Machine-learning estimates for possibly hypothetical materials:

With ML-r²SCAN, we obtain for triclinic Ac1 Cl1 Se1 (space group No. 1) a ∂E$_g$/∂p of -48 meV/GPa.

With ML-r²SCAN, we obtain for Hf3Sc3In5Pd7Ru3 (space group I-4) a R at λ = 650 nm of 51.5 %.

With ML-r²SCAN, we obtain for Ca2Zn3Ga4Al (space group P-4m2) an imaginary part of the dielectric constant due to interband transitions at 1 eV of 15.9.

Calculations on cubic NaH (sodium hydride) (space group No. 225) with ML-r²SCAN yield an estimated derivative of the smallest direct gap with respect to ln V of -2.66 eV.